Estimated by a model fitted to DFT

ML-HSE06 run on sinoite (Si2N2O), Sc on Si's site next to a vacancy of O finished: binding energy (positive if they attract) (between neutral defects) = 2.27 eV